# Values estimated by a neural network for real and hypothetical materials (not calculations)

crystal  symmetry  method  birefringence at 589 nm
hexagonal Ca3GaN3  P63/m  ML-r²SCAN shifted to the HSE06 gap  0.5
orthorhombic LaNd2UO8  Pmmm  ML-r²SCAN+U shifted to the HSE06 gap  0.10
monoclinic CaSnI4  P2/m  ML-r²SCAN+rVV10 shifted to the HSE06 gap  0.11
SrMg3Ge4Se9  P1  ML-r²SCAN+rVV10 shifted to the HSE06 gap  0.5
trigonal NaGeAsSe3  P3m1  ML-r²SCAN shifted to the HSE06 gap  1.5
monoclinic RaSr2H3Cl3  P21  ML-r²SCAN+rVV10 shifted to the HSE06 gap  0.011
tetragonal BaSrGd2PdPtO12  I-4m2  ML-r²SCAN shifted to the HSE06 gap  0.4
orthorhombic BaMo6O10  Pnma  ML-r²SCAN+U shifted to the HSE06 gap  0.5
monoclinic Ag2HfSe2Te  C2/m  ML-r²SCAN shifted to the HSE06 gap  0.5
monoclinic MgTi2Ir3Sb3  Cc  ML-r²SCAN shifted to the HSE06 gap  0.12
trigonal C4H6CdN8  P321  ML-r²SCAN+rVV10 shifted to the HSE06 gap  0.3
triclinic RbTa3Se4Cl2  P-1  ML-r²SCAN+rVV10 shifted to the HSE06 gap  1.0
Ra6Y2Bi4O15  I-4m2  ML-r²SCAN shifted to the HSE06 gap  0.10
orthorhombic Cd5Sc2Se8  Cmce  ML-r²SCAN+rVV10 shifted to the HSE06 gap  0.09
orthorhombic InGa3Cu2Te8  Ima2  ML-r²SCAN shifted to the HSE06 gap with spin–orbit coupling  0.3
trigonal Th2Te5H8C7O  P3121  ML-r²SCAN+rVV10 shifted to the HSE06 gap  0.24
LaGa3SnS7  P21/c  ML-r²SCAN shifted to the HSE06 gap  0.07
tetragonal SrNbO3Cl  P-4m2  ML-r²SCAN shifted to the HSE06 gap  0.05
monoclinic MgV2Br6  C2/m  ML-r²SCAN+U+rVV10 shifted to the HSE06 gap  0.06
SrSm2Te4  Pnma  ML-r²SCAN+rVV10 shifted to the HSE06 gap  0.16
triclinic FeH8C12Br2N2O2  P-1  ML-r²SCAN+rVV10 shifted to the HSE06 gap  0.6
Ba2AsSe2  C2/m  ML-r²SCAN+rVV10 shifted to the HSE06 gap  0.6
Ag2ZnZrS4  I-42m  ML-r²SCAN shifted to the HSE06 gap  0.14
tetragonal Ca14CoMnO16  P4/mmm  ML-r²SCAN+U shifted to the HSE06 gap  0.005
monoclinic BaTi11O20  Pm  ML-r²SCAN+U shifted to the HSE06 gap  0.5
RbGaH2  I4/mcm  ML-r²SCAN shifted to the HSE06 gap  0.9
trigonal Ca6CrN5  P3m1  ML-r²SCAN shifted to the HSE06 gap  0.3
Tl2Ga2O(VO4)2  P-1  ML-r²SCAN shifted to the HSE06 gap  0.08
Mn3(NO4)F3  Cmce  ML-r²SCAN shifted to the HSE06 gap  0.4
monoclinic Bi2Se2S  C2/m  ML-r²SCAN+rVV10 shifted to the HSE06 gap  0.9
orthorhombic Rb9Hg2RuSe8  Cmcm  ML-r²SCAN+rVV10 shifted to the HSE06 gap  0.21
orthorhombic Cs2MgHF3  Immm  ML-r²SCAN shifted to the HSE06 gap  0.017